Estimated by a model fitted to DFT

D0a Cu$_3$Al(100) on top of L12 Ni$_3$Si(110) by ML-r2SCAN+rVV10 → work per unit area to separate the interface into two free surfaces 3.81 J/m²
orthorhombic Si$_2$N$_2$O(010) on top of rhombohedral Fe$_2$O$_3$(0001) by ML-r2SCAN+rVV10 → work per unit area to separate the interface into two free surfaces 2.48 J/m²
rhombohedral PdCoO$_2$(0001) on top of rhombohedral RbTmO$_2$(10$\bar{1}$4) by ML-r2SCAN+rVV10 (remark: this method failed a lab check: work of separation) → work per unit area to separate the interface into two free surfaces 1.6 J/m²
tetragonal TiSb$_2$(101) on top of TiSi$_2$(010) [Fddd] by ML-r2SCAN+rVV10 → work per unit area to separate the interface into two free surfaces 1.99 J/m²
W5Si3-structured Mo$_5$Si$_3$(101) with a CuZn(110) overlayer by ML-r2SCAN+rVV10 (remark: this method has passed no lab check, and failed one on pairs that react) → reversible work per unit area to separate the interface into two free surfaces 3.14 J/m²
Cmcm ZrSi(010) on Pm-3m Ni3Si(110) by ML-r2SCAN+rVV10 → work per unit area to separate the interface into two free surfaces 4.12 J/m²
cubic HfW$_2$(111) on top of hexagonal MoTe$_2$(0001) by ML-r2SCAN+rVV10 (remark: this method failed a lab check: work of separation) → work per unit area to separate the interface into two free surfaces 1.82 J/m²
C2/m CuAl(10-1) on P63/mmc Zn(0001) by ML-r2SCAN+rVV10 → work per unit area to separate the interface into two free surfaces 1.82 J/m²
rutile-type IrO$_2$(101) on top of trigonal CaSb$_2$O$_6$(10$\bar{1}$1) by ML-r2SCAN+rVV10 (remark: this method failed a lab check: work of separation) → work per unit area to separate the interface into two free surfaces 1.62 J/m²
Sr(001) on YOF(0001) (rhombohedral oxyfluoride structure) by ML-r2SCAN+rVV10 (remark: this method failed a lab check: a work of adhesion's change between two substrates) → reversible work per unit area to separate the interface into two free surfaces 0.51 J/m²
P63/mmc Ti3SiC2(0001) on Fm-3m La(100) by ML-r2SCAN+rVV10 → work per unit area to separate the interface into two free surfaces 3.23 J/m²
bcc Cr(111) on top of rutile-type RuO$_2$(101) by ML-r2SCAN+rVV10 → work per unit area to separate the interface into two free surfaces 4.52 J/m²
TiAl3-type NbGa$_3$(112) on top of β-TeO$_3$(01$\bar{1}$2) by ML-r2SCAN+rVV10 (remark: this method failed a lab check: work of separation) → work per unit area to separate the interface into two free surfaces 3.51 J/m²
cubic TiW(100) [bcc (100)] on top of cubic CoSi$_2$(111) by ML-r2SCAN+rVV10 → work per unit area to separate the interface into two free surfaces 4.31 J/m²
cubic NaBr(100) on top of cubic AlP(100) by ML-r2SCAN+rVV10 → work per unit area to separate the interface into two free surfaces 0.4 J/m²
Pm-3m NdZn(100) on Cmcm YGe(001) by ML-r2SCAN+rVV10 → work per unit area to separate the interface into two free surfaces 2.01 J/m²